Estimates, from a fitted model

ML-estimated band gap [electron-volts]
WO2.41F0.59 = 3.4
InCuGeS0.6Se3.4 (space group I-4) = 1.5
Lu0.9Eu0.1PO4 = 8.0
Cu2CdGe0.2Sn0.8Se4 = 1.0
Sn0.97Zn0.03O2 = 3.9
Ag3Sb3PbSe7 = 0.69
CsPb2Cl2.68Br2.32 = 4.1
Sr2ScInO5 = 4.2
Eu2C(NF)2 = 2.4
Ni(HS)2 = 1.8
K3P7 = 2.2
BaS0.92O0.08F = 2.7
Cs0.3Rb0.7SnI3 = 1.5
Cs2EuNb2Se11 = 1.1
Eu0.95Sr0.05Al2S4 = 3.0
NaYTe3.2Ba0.8O10 = 3.6